Machine-learning estimates, not calculations

The silver–fluorine complex (Ag_C–F_C) in 4H-silicon carbide (space group No. 186) was studied in ML-predicted hybrid DFT (HSE06), where its E_b (positive = bound) for Fermi energy at mid-gap equals 2.87 eV.

Within ML-hybrid DFT (HSE06), the palladium–platinum complex (Pd_Si–Pt_Si) in silicon (Si) is found to have an E_b (positive = bound) for (Pd_Si-Pt_Si)⁻² from Pd_Si⁻¹ + Pt_Si⁻¹ of 1.02 eV.

The lanthanum–fluorine complex (La_Hf–F_i) in monoclinic ordered Hf0.5Zr0.5O2 (space group No. 7) (an ordered alloy) was studied in estimated hybrid DFT (HSE06), where its E_b (positive = bound) for (La_Hf-F_i)⁰ from La_Hf⁰ + F_i⁰ equals 1.5 eV.

Within ML-estimated hybrid DFT (HSE06), the boron–hydrogen complex (B_C–H_i) in cubic carbon (C) (space group No. 227) is found to have an E_b (positive = bound) for (B_C-H_i)⁰ from B_C⁻¹ + H_i⁺¹ of 2.07 eV.

The gallium–chlorine complex (Ga_As–Cl_i) in gallium arsenide (GaAs) was studied in ML-estimated hybrid DFT (HSE06), where its E_b (positive = bound) for neutral defects equals 1.56 eV.

Within ML-hybrid DFT (HSE06), Zn on Zr's site next to interstitial Na in monoclinic ZrO2 (space group P21/c) (remark: shallow levels aren't counted) is found to have a double donor level (+1/+2) above E_v of 0.28 eV.

The lithium–niobium complex (Li_Ga–Nb_Ga) in gallium nitride (GaN) was studied in ML-predicted hybrid DFT (HSE06), where its E_b (positive = bound) for (Li_Ga-Nb_Ga)⁺¹ from Li_Ga⁻¹ + Nb_Ga⁺² equals 1.44 eV.

Within ML-predicted hybrid DFT (HSE06), the arsenic–rhenium complex (As_O–Re_Hf) in monoclinic hafnium oxide (space group No. 14) (remark: shallow levels aren't counted) is found to have a transition level (+4/+6) above E_v of 1.4 eV.

Within surrogate hybrid DFT (HSE06), interstitial Na next to interstitial Na in β-Si3N4 (space group P63/m) is found to have an E_b (positive = bound) for (Na_i-Na_i)⁻² from Na_i⁻¹ + Na_i⁻¹ of 0.25 eV.

Within ML-estimated hybrid DFT (HSE06), the cobalt–manganese complex (Co_i–Mn_i) in θ-alumina (remark: shallow levels aren't counted) is found to have a transition level (+3/+4) above E_v of 1.86 eV.